Estimated by a model fitted to DFT

monoclinic ZrO2 (P21/c), Ga on Zr's site next to Se on O's site | ML-hybrid DFT (HSE06) | binding energy E_b (Ga_Zr• + Se_O•••• ⇌ (Ga_Zr–Se_O)•••••, energy released on pairing): 2.46 eV
monoclinic HfO₂ (P2₁/c, no. 14), pair made of an O self-interstitial and an interstitial Cu atom (Oᵢ–Cuᵢ) | ML-hybrid DFT (HSE06) (remark: shallow levels aren't counted) | (2+/3+) thermodynamic transition level above the valence band edge: 0.64 eV
zincblende CSi, pair made of an interstitial Cu atom and a B dopant on a C site (Cuᵢ–B_C) | ML-predicted hybrid DFT (HSE06) | binding energy E_b (B_C′ + Cuᵢ• ⇌ (B_C–Cuᵢ)×, energy released on pairing): 1.23 eV